These calculated values have been blurred a little, so none is exact

formula, symmetry, case, functional, remark, (+4/+2) level measured from the valence band maximum [eV]
monoclinic HfO2, P21/c, single C atom replacing O immediately neighbouring substitutional W on the Hf site, approximate HSE06, the host may rearrange around C_O–W_Hf(+4); C_O–W_Hf can rearrange into a lower defect, 2.48